<!-- Ni6SmGe6 ML-estimated characteristic Debye temperature: 490 K -->

<!-- the manganese silver germanide MnAgGe$_3$ ML-estimated characteristic Debye temperature: 280 K -->

<!-- the copper bismuth sulfide Cu$_{12}$Bi$_4$S$_{13}$ ML-estimated characteristic Debye temperature: 250 K -->

<!-- the beryllium silicide Be$_{0.25}$Si$_{0.75}$ ML-estimated characteristic Debye temperature: 990 K -->

<!-- CeSiAu ML-estimated characteristic Debye temperature: 240 K -->

<!-- the Sn-V-Al compound Sn$_3$V$_2$Al$_{18}$ ML-estimated characteristic Debye temperature: 260 K -->

<!-- the Tm-Sn-Pd compound TmSnPd ML-estimated characteristic Debye temperature: 350 K -->

<!-- the titanium iridium silicide TiIrSi (F-43m) ML-estimated characteristic Debye temperature: 280 K -->

<!-- the Eu-Cr-Ni compound EuCrNi$_2$ ML-estimated characteristic Debye temperature: 250 K -->

<!-- Sn0.48In0.52Te ML-estimated characteristic Debye temperature: 170 K -->